Q: What does ML-r²SCAN give for the NbNi<sub>3</sub>/Si(110) contact?
A: The interface energy is -0.03 J/m².

Q: What does ML-r²SCAN give for a MoNi<sub>5</sub>(100) slab in F-43m?
A: The work function is 5.00 eV.